| formula | symmetry | functional | plasma frequency [eV] |
|---|---|---|---|
| Y10Ho3Al5Cu11 | Cmcm | ML-r2SCAN | 2.04 |